# Surrogate-model predictions for materials that may not exist

## V4Co2Fe3 (C2/m)
ML-r²SCAN results
estimated energy gap: 0.00 eV

## La2CdMnO6 (R3)
ML-r2SCAN+U results
estimated energy gap: 2.48 eV